Estimates for ideal, clean interfaces

Q: What does ML-r2SCAN+rVV10 give for a film of cubic HoTe (100) on hexagonal Dy (0001)?
A: The W_sep is 1.49 J/m2.

Task: estimate the ML-r2SCAN+rVV10 result for a film of monoclinic V₂O₅ (001) on tetragonal NbO₂ (100).
Answer: W_sep 1.14 J/m2

Q: What does ML-r2SCAN+rVV10 give for a film of cubic RbI (100) on cubic perovskite RbGeI₃ (100)?
A: The W_sep is 0.15 J/m2.

Q: What does ML-r2SCAN+rVV10 give for C2/m MnPS3(001) on I4/m CsAgO(100)?
A: The W_sep is 0.22 J/m2.

Task: estimate the ML-r2SCAN+rVV10 result for a film of orthorhombic Pd₂B (010) on tetragonal TiH₂ (101).
Answer: W_sep 2.17 J/m2

Task: estimate the ML-r2SCAN+rVV10 result for Pm-3m Po(100) on I-42d CuGaTe2(110) (remark: this method failed a lab check: work of separation).
Answer: W_sep 0.39 J/m2

Q: What does ML-r2SCAN+rVV10 give for a film of cubic ZrRh₃ (100) on t-HfO₂ (001) (remark: this method failed a lab check: work of separation)?
A: The W_sep is 2.23 J/m2.

Q: What does ML-r2SCAN+rVV10 give for P-6m2 WC(10-10) on I-42d CuAlTe2(110) (remark: this method failed a lab check: work of separation)?
A: The W_sep is 1.4 J/m2.

Q: What does ML-r2SCAN+rVV10 give for P6/mmm YCu5(11-21) on P-6m2 WC(10-10)?
A: The W_sep is 3.89 J/m2.

Task: estimate the ML-r2SCAN+rVV10 result for a film of face-centered cubic Ag (110) on α-V₃S (110).
Answer: W_sep 2.09 J/m2

Task: estimate the ML-r2SCAN+rVV10 result for a film of orthorhombic CuSbS₂ (001) on rhombohedral RbDyO₂ (10-11).
Answer: W_sep 0.47 J/m2

Task: estimate the ML-r2SCAN+rVV10 result for P63/mmc Re(0001) on I4/mcm Pt3Ge(211).
Answer: W_sep 4.34 J/m2